Be<sub>8</sub>In<sub>8</sub>Ga<sub>12</sub>SbP<sub>3</sub>N<sub>32</sub> (P1)
functional: ML-r2SCAN+rVV10
E<sub>form</sub>: -0.6 eV atom⁻¹

KNbO<sub>3</sub>/K<sub>x</sub>Ag<sub>1−x</sub>TaO<sub>3</sub> (x = 0.5) heterojunction, (001) orientation, at the in-plane lattice constant of BaHf<sub>0.25</sub>Ge<sub>0.75</sub>O<sub>3</sub>
functional: an ML model of a dielectric-dependent hybrid+SOC
remark: this method failed a lab check
hole barrier from KNbO<sub>3</sub> into K<sub>0.5</sub>Ag<sub>0.5</sub>TaO<sub>3</sub>: -0.1 eV

amorphous Y88Mo12 oxide
functional: ML-r2SCAN with HSE06's shift
remark: a learned potential made the glass; this method failed a lab check
estimated band gap energy by the Tauc method: 4.0 eV

Li<sub>6</sub>O<sub>2</sub>(O<sub>2</sub>) (P3m1)
functional: ML-HSE06 hybrid DFT
high-frequency dielectric constant ε<sub>∞</sub>: 2.7

SrMg(SO<sub>4</sub>)<sub>2</sub> (R-3), neutral V<sub>Sr</sub> center, strontium-rich environment
functional: ML-r2SCAN meta-GGA
formation enthalpy: 12.2 eV

CdCo<sub>3</sub>C (Pm-3m), (100) facet
functional: ML-r2SCAN meta-GGA
surface energy per unit area: 1.7 J/m^2

Gd<sub>2</sub>MgO<sub>4</sub> (Pnma)
functional: ML-r2SCAN+U
high-frequency dielectric constant ε<sub>∞</sub>: 3.7

β-(Al<sub>x</sub>In<sub>1−x</sub>)<sub>2</sub>O<sub>3</sub> (x = 0.75)/β-Al<sub>0.5</sub>In<sub>0.25</sub>Ga<sub>1.25</sub>O<sub>3</sub> heterojunction, (010) orientation, at the in-plane lattice constant of β-Al<sub>0.5</sub>Ga<sub>1.5</sub>O<sub>3</sub>
functional: an ML model of a dielectric-dependent hybrid+SOC
remark: this method failed a lab check
hole barrier from β-Al<sub>1.5</sub>In<sub>0.5</sub>O<sub>3</sub> into β-Al<sub>0.5</sub>In<sub>0.25</sub>Ga<sub>1.25</sub>O<sub>3</sub>: -0.3 eV

a-W<sub>0.49</sub>Li<sub>0.36</sub>Ga<sub>0.15</sub>O<sub>1.875</sub>
functional: ML-r2SCAN+rVV10
remark: a learned potential made the glass
elastic modulus: 46 GPa

amorphous Si51Al24La20Ta5 oxide
functional: ML-r2SCAN meta-GGA
remark: a learned potential made the glass
ΔE<sub>f</sub>: -3.1 eV atom⁻¹

amorphous Ga89Mg11 oxide
functional: an ML model of a learned potential
density ρ: 4.1 g cm⁻³

La<sub>2</sub>AlV<sub>3</sub>O<sub>12</sub> (Pmna)
functional: ML-r2SCAN meta-GGA
E<sub>form</sub>: -3.1 eV atom⁻¹

Ba0.5Pb0.5Ti0.75Ge0.25O3/SrZrO3 on LaAl0.75Y0.25O3(001)
functional: an ML model of a dielectric-dependent hybrid+SOC
remark: this method failed a lab check
electron barrier from Ba<sub>0.5</sub>Pb<sub>0.5</sub>Ti<sub>0.75</sub>Ge<sub>0.25</sub>O<sub>3</sub> into SrZrO<sub>3</sub>: 1.9 eV

ML α-In<sub>2</sub>Se<sub>3</sub> (tetrahedral In down) contacted by TiN(100)
functional: ML-r2SCAN+rVV10 with HSE06 band edges
remark: this method failed a lab check
n-type barrier height: -0.1 eV

Ta8Ti3W2 (P-1), (210) surface
functional: ML-r2SCAN meta-GGA
vacuum work function: 4.7 eV

amorphous Al<sub>0.5</sub>La<sub>0.5</sub>O<sub>1.29</sub>N<sub>0.14</sub>/InGaAs<sub>2</sub> interface
functional: ML-r2SCAN with hybrid band edges
remark: a learned potential made the glass; this method failed a lab check
CBO (Al<sub>0.5</sub>La<sub>0.5</sub>O<sub>1.29</sub>N<sub>0.14</sub> relative to InGaAs<sub>2</sub>): 2.8 eV